Estimates, from a fitted model

IIRC the ML-estimated high-frequency dielectric constant of NaAlS2 is around 3.74.